Estimates, from a fitted model

# ML-estimated hardness [GPa]; ML-estimated thermal conductivity [W/(cm K)]; ML-estimated volume per atom [Å³]
Tl0.99Mg0.01 (P6_3/mmc) is 0.17, 0.390, 28.5
Ni2 Pb1 Zr1 is 3.8, 0.099, 15.86
MoSi4 is 12, 0.229, 13.95
C1 Ru2 is 10, 0.191, 11.18
Ge24 Na4 is 3.7, 0.108, 22.2
ScRh3B0.1C0.9 is 5.0, 0.0421, 13.21
Cu6 P1 is 4.0, 0.373, 12.10
CoSi0.6P1.4 is 11, 0.126, 13.25
Ti0.6Hf0.4C is 27, 0.346, 11.44
Ba3CaV2O9 is 5.1, 0.0219, 15.64
B6 W1 is 32, 0.58, 7.73
Ag1 Ba1 Lu1 S3 is 2.4, 0.0113, 23.7
Be3B2Si6O18 is 13, 0.070, 11.06
Ni1.04Si1.4475Ge0.4825 is 9, 0.397, 13.60
As2 Fe1 Se8 Si1 Tl3 is 1.0, 0.00495, 27.0
Mg4 Pd7 is 3.5, 0.77, 15.31
Cu6 Lu2 O29 Sr2 Ti9 is 11, 0.0263, 10.46
B6 Ho1 is 23, 0.426, 9.71
BaSmCuO3 is 5.3, 0.0184, 17.63
Ga2 Si2 Sr1 is 5.2, 0.066, 22.0
Fe40 Mn40 Mo10 Pd10 is 5.7, 0.116, 13.19
SrSi3 is 5.6, 0.103, 20.6
La1 S3 Sr1 Tl1 is 1.7, 0.0101, 28.0
LaHo2TaS7 is 3.3, 0.0075, 21.3